Estimated by a model fitted to DFT

Task: estimate the estimated HSE06 result for substitutional Fe on the Si site next to the Si_N substitutional defect in β-Si3N4.
Answer: fixed-charge binding energy for Fe_Si(-1) + Si_N(+1) → Fe_Si–Si_N(0) 2 eV

Q: What does ML-estimated HSE06 give for Y on Mg's site next to interstitial Be in rock-salt MgO?
A: The binding energy of the complex formed via Y_Mg(+1) + Be_i(+2) → Y_Mg–Be_i(+3) is -0.96 eV.

Q: What does surrogate HSE06 give for a hydrogen interstitial beside tellurium at a germanium site in germanium?
A: The complex binding energy for total charge +1 is 1.3 eV.

Task: estimate the ML-predicted HSE06 result for Ta_i(+1) in SiC (4H).
Answer: rate-limiting migration barrier 2.35 eV

Q: What does surrogate HSE06 give for a nearest-neighbor pair of antimony in place of one carbon atom and substitutional aluminum on the carbon sublattice in diamond?
A: The binding energy (positive if they attract) (Fermi level at the valence band's top) is 1.94 eV.

Task: estimate the ML-HSE06 result for a Nb atom occupying a Ti site paired with an extra, interstitial C atom in anatase TiO2.
Answer: association energy for Nb_Ti(+1) + C_i(+1) → Nb_Ti–C_i(+2) -0.03 eV

Q: What does surrogate HSE06 give for a nearest-neighbor pair of Ti on the B site and Ti replacing a B atom in hexagonal BN?
A: The pair binding energy for a Fermi level at the valence band's top is -0.45 eV.

Q: What does ML-HSE06 give for a vacancy left by a missing O atom next to the Ti_Sc substitutional defect in bixbyite Sc2O3 (remark: shallow levels aren't counted)?
A: The transition level above valence band (+2/+1) is 3.62 eV.

Task: estimate the surrogate HSE06 result for the P-on-O substitution directly beside Li at a site normally held by Y in cubic Y2O3 (Ia-3).
Answer: pair binding energy for a Fermi level at mid-gap 2.29 eV

Task: estimate the estimated HSE06 result for Sb on Si's site next to interstitial Mn in silicon.
Answer: pair binding energy at total charge +1 0.07 eV

Task: estimate the ML-estimated HSE06 result for the La_Sn-Ta_Sn pair in litharge-type SnO.
Answer: neutral-state association energy 0.83 eV

Q: What does ML-estimated HSE06 give for the 1NN complex of Li on the Hf sublattice with Sn substituting for Hf in monoclinic HfO2 (remark: shallow levels aren't counted)?
A: The -3/-5 charge-state transition energy above the VBM is 5.04 eV.

Task: estimate the ML-predicted HSE06 result for Cl on O's site next to Si on O's site in α-Al2O3 (R-3c).
Answer: binding energy (Fermi level at the valence band's top) -1.87 eV

Task: estimate the surrogate HSE06 result for the 1NN complex of an extra Na atom between lattice sites with an interstitial Fe atom in alpha-GaN (remark: shallow levels aren't counted).
Answer: ε(+3/+2) above the valence band maximum 0.47 eV

Q: What does estimated r2SCAN give for Mn_int with charge +3 in GeO2 (P3121) (α-quartz)?
A: The activation energy for migration is 0.38 eV.

Q: What does surrogate r2SCAN give for As_i [+1] in La2O3 (hexagonal)?
A: The migration barrier is 1.03 eV.

Task: estimate the ML-HSE06 result for a complex of a single Si atom replacing O and the Ba_Hf substitutional defect at nearest-neighbour separation in HfSiO4 (I41/amd).
Answer: stabilization energy of the pair in Ba_Hf(-2) + Si_O(-2) → Ba_Hf–Si_O(-4) -0.93 eV

Q: What does ML-predicted HSE06 give for In substituting for Zr in the first coordination shell of Sc on the Zr sublattice in monoclinic ZrO2 (remark: shallow levels aren't counted)?
A: The 0/-2 level, VBM-referenced is 1.17 eV.

Q: What does surrogate HSE06 give for a nearest-neighbor pair of interstitial chromium and yttrium at a zinc site in crystalline InGaZnO4, with Ga and Zn ordered in rows (remark: shallow levels aren't counted)?
A: The +3/+2 thermodynamic level (from VBM) is 1.55 eV.

Q: What does surrogate HSE06 give for the Ti-on-La substitution and Ag substituting for La on neighbouring sites in rhombohedral perovskite LaAlO3?
A: The binding energy (positive if they attract) (Ag_La(+1) + Ti_La(+1) → Ag_La–Ti_La(+2)) is 0.37 eV.

Q: What does ML-estimated r2SCAN give for Mg(Si) diffusing via V(Si) in C54 TiSi2?
A: The migration energy is 1.17 eV.

Q: What does ML-estimated HSE06 give for vanadium migration by the interstitial mechanism in GaAs (F-43m) (zinc-blende, charge +3)?
A: The migration barrier is 1.34 eV.

Q: What does ML-estimated HSE06 give for the Mn-on-Al substitution and Sr occupying one Al site on neighbouring sites in wurtzite AlN?
A: The complex binding energy for total charge -2 is -0.45 eV.

Task: estimate the estimated r2SCAN result for vacancy-mediated hydrogen diffusion in CoSi2 (Fm-3m) (fluorite-type, on Si's site, paired with a vacancy of Si).
Answer: migration barrier 1.27 eV

Task: estimate the surrogate r2SCAN result for Br on Te moving with a neighbouring V_Te, q = -1 in CdTe (F-43m) (zinc-blende).
Answer: migration barrier 1.72 eV

Task: estimate the surrogate HSE06 result for the F_S-O_S complex in 2H-WS2.
Answer: pair binding energy at total charge 0 0.33 eV

Q: What does ML-r2SCAN give for interstitial Mn diffusion in LiTaO3 (R3c) (rhombohedral, charge +3)?
A: The long-range migration barrier is 1.76 eV.

Task: estimate the ML-predicted HSE06 result for a Re_Mo substitution beside molybdenum in place of one sulfur atom in 2H-MoS2 (P63/mmc).
Answer: binding energy in the neutral charge state 0.37 eV

Task: estimate the estimated HSE06 result for a nearest-neighbor pair of a Na interstitial and a Ge atom occupying a Ga site in β-Ga2O3.
Answer: complex binding energy with E_F at the host's own trapped hole's level -0.37 eV

Q: What does estimated HSE06 give for sodium substituting for silicon beside boron at a silicon site in zircon (ZrSiO4) (remark: shallow levels aren't counted)?
A: The thermodynamic charge transition level (-1/-2) from the valence band is 1.97 eV.

Task: estimate the ML-predicted HSE06 result for interstitial F beside a Zn atom occupying a Si site in low quartz (SiO2) (remark: shallow levels aren't counted).
Answer: -1/-2 level, VBM-referenced 3.67 eV

Q: What does surrogate HSE06 give for the nearest-neighbour pair of Nb at a site normally held by Ti and a single Zr atom replacing Sr in antiferrodistortive SrTiO3 (remark: shallow levels aren't counted)?
A: The depth of the +2/+1 level below the CBM is 0.13 eV.